We used a machine-learned model to estimate what the named method would give for every value below; these are not calculations or measurements. Some random noise has been added.

In this work, the relaxed work of separation (impurity left on the energetically preferred surface) for TiN(001)/N-ended Ta2N(-12-11) (ε-Fe2N structure) with S at a coverage of 0.29 ML between film and substrate (remark: this method has passed no lab check, and failed one on pairs that react) at the ML-estimated r2SCAN+rVV10 level is 0.9 J/m².
For AlF3(11-20) (rhombohedral trifluoride structure) covered first with B impurities at 1.2e15 cm⁻² and then with Ni(111) (remark: not checked against measurements), the relaxed adhesion energy (work per area to split the interface, minimized over which surface keeps the impurity) at the ML-estimated r2SCAN level of theory is 0.1 J/m2.
For the separation energy per unit area (after relaxation, impurity kept on the side that minimizes the energy) of the CoAl(110)/LiAlO2(100) (γ-LiAlO2 structure) boundary decorated with 3.1 Mn atoms per square nanometre (remark: this method failed a lab check: a work of adhesion's change between two substrates), ML-estimated r2SCAN+rVV10 yields about 0.95 J/m².
Property: relaxed separation energy per unit area; system: AgMg(110)/LaScO3(100) (orthorhombic perovskite structure) with Cl at an areal density of 3.3 nm^-2 between film and substrate (remark: this method failed a lab check: a work of adhesion's change between two substrates); ML-estimated r2SCAN+rVV10 value: about 1.08 J/m².
Based on ML-estimated r2SCAN+rVV10, the relaxed interfacial work of separation for the Al(111)/B-ended AlB2(0001) (aluminium diboride structure) interface after the addition of 0.15 ML of N (remark: this method has passed no lab check, and failed one on pairs that react) is estimated at about 1.96 J/m².
The ML-estimated r2SCAN+rVV10 value of the work of separation (relaxed separated slabs minus the joined interface, per unit area, with the impurity on its preferred side) for Pt(001) bonded to rock salt-type MgO(110) with C at an areal density of 6.0 nm^-2 in between (remark: this method failed a lab check: a work of adhesion's change between two substrates) is about 2.0 J/m².
With exchange and correlation described by ML-estimated r2SCAN, the interfacial work of separation (both surfaces relaxed, impurity retained by the one that binds it more strongly) for Cu(111) in contact with BaO-ended cubic perovskite-type BaZrO3(001) across an interface containing 4.7 B atoms per square nanometre (remark: not checked against measurements) is 1.9 J/m².
Note that the ML-estimated r2SCAN interfacial work of separation for TiAl(101) bonded to Ti2N(101) (anti-rutile structure) with Cr at an areal density of 11.4 nm^-2 in between (remark: not checked against measurements) is 4.01 J/m².
Applied to the Bi(0001)/NiSi2(110) (fluorite structure) interface after the addition of 2.14 ML of Cl (remark: not checked against measurements), ML-estimated r2SCAN gives the impurity-modified work of separation as 0.26 J/m2.
As for the Co(0001)/Sr-ended orthorhombic perovskite-type SrHfO3(101) interface after the addition of 3.8e14 atoms/cm² of B (remark: this method failed a lab check: a work of adhesion's change between two substrates), the film-substrate work of separation (including relaxation, with the impurity remaining on the surface where it is more stable) with ML-estimated r2SCAN+rVV10 comes out at 2.88 J/m².
Going by ML-estimated r2SCAN+rVV10, the relaxed separation work (lower of the values for leaving the impurity on the film or on the substrate) for Ta(110) on TiB(101) (FeB structure) with 0.89 ML of Cl trapped beneath the film (remark: this method has passed no lab check, and failed one on pairs that react) should be 1.5 J/m2.
The short answer is that the ML-estimated r2SCAN+rVV10 work of separation (relaxed separated slabs minus the joined interface, per unit area, with the impurity on its preferred side) for Cu(111)/B-ended ZrB2(0001) (aluminium diboride structure) with F impurities at 1.3e15 cm⁻² between film and substrate (remark: this method has passed no lab check, and failed one on pairs that react) is about 0.60 J/m².
Density functional theory with ML-estimated r2SCAN puts the relaxed film-substrate work of separation for the Ni(111)/β-gallia-type Al2O3(100) interface with C at 2.0 atoms per nm² (remark: not checked against measurements) at 0.36 J/m2.
At the ML-estimated r2SCAN level, the relaxed film-substrate work of separation for Re(0001)/zircon-type YVO4(100) with 5.6 Si atoms per square nanometre between film and substrate (remark: not checked against measurements) is 0.5 J/m2.
In the case of Ag(111) on NiSi2(111) (fluorite structure) with F at 1.00 monolayer coverage trapped beneath the film (remark: not checked against measurements), the work of separation (relaxed, with the impurity staying on whichever surface gives the lower energy) from ML-estimated r2SCAN is about 0.28 J/m2.
As for the Pd(001)/baddeleyite-type ZrO2(-111) junction incorporating Cl impurities at 7.9e14 cm⁻² (remark: this method failed a lab check: a work of adhesion's change between two substrates), the film-substrate work of separation (including relaxation, with the impurity remaining on the surface where it is more stable) with ML-estimated r2SCAN+rVV10 comes out at about 0.4 J/m².
The work of separation (relaxed, with the impurity staying on whichever surface gives the lower energy) that ML-estimated r2SCAN+rVV10 assigns to Ag(111) on Mo5Si3(101) (W5Si3 structure) with 1/4 ML of O where the two meet (remark: this method has passed no lab check, and failed one on pairs that react) is 1.6 J/m².
Property: relaxed work of separation (impurity left on the energetically preferred surface); system: an overlayer of Pt(111) on andalusite-type Al2SiO5(101) with S at a dose of 9.3e14 cm^-2 at the buried interface (remark: this method failed a lab check: a work of adhesion's change between two substrates); ML-estimated r2SCAN+rVV10 value: 0.5 J/m².
